ML-r2SCAN+rVV10 gives P21/c La2SiO5(100) on P41212 TeO2(100), fit 3 a shortest distance across of 2.10 Å.
ML-r2SCAN+rVV10 predicts that the cubic CdTe (110)/B1 MgO (100) interface has a shortest distance across of 3.19 Å.
ML-r2SCAN+rVV10 predicts that the orthorhombic Cu2SnTe3 (010)/orthorhombic LaLuO3 (100) interface has a shortest distance across of 1.97 Å.
ML-r2SCAN+rVV10 predicts that the rhombohedral NaBiO3 (0001)/rhombohedral CdCN2 (01-12) interface has a shortest distance across of 2.30 Å.
ML-r2SCAN+rVV10 gives P63/mmc BN(0001) on P42/mnm MgF2(110) a shortest distance across of 2.77 Å.
ML-r2SCAN+rVV10 gives P42/mnm GeO2(100) on R-3m LiTmO2(0001) a shortest distance across of 2.15 Å.
ML-r2SCAN+rVV10 gives the cubic AuZn (110)/vacancy-ordered double perovskite Cs2ZrCl6 (100) interface a shortest distance across of 3.17 Å.
ML-r2SCAN+rVV10 gives the trigonal SnS2 (0001)/B1 CdO (100) interface a shortest distance across of 3.02 Å.